ML-r²SCAN predicts that Al2Ca5Nb2O15Ti [P-1, #2] has a hole mass of 2.87 m_e.

ML-r²SCAN+rVV10 gives C16H16ZrN2O10 [P-1, #2] a hole mass of 13.0 m_e.

ML-r²SCAN+rVV10 gives Cs3RbK2As2 [P3m1] a hole mass of 2.85 m_e.

ML-r²SCAN+rVV10 predicts that C10H11ClO3 [Cc, #9] has a hole mass of 10.2 m_e.

ML-r²SCAN+rVV10 predicts that C6H26N4F10S2 [P-1] has a hole mass of 13.2 m_e.

ML-r²SCAN+U gives Mn2Ti3Sn(PO4)6 [R3] a hole mass of 21.1 m_e.

ML-r²SCAN+rVV10 predicts that C10H10BrN3O2Se [Cc, #9] has a hole mass of 8.6 m_e.

ML-r²SCAN+rVV10 predicts that β-zirconium nitride bromide has a hole mass of 0.95 m_e.

ML-r²SCAN+rVV10 gives PbSe4Tl2U [P2/m, #10] a hole mass of 1.01 m_e.

ML-HSE06 with spin-orbit coupling where it matters, averaged at 300 K, over all directions predicts that Ba2Ga4SnTe14Ti [P-1, #2] (carriers: holes) has a mean hole mass in HSE06 of 1.01 mₑ.

ML-r²SCAN+U predicts that F6MoRb2 [P1, #1] has a hole mass of 31.9 m_e.

ML-r²SCAN+rVV10 gives Cl11S2Zr4 [C2/m, #12] a hole mass of 9.0 m_e.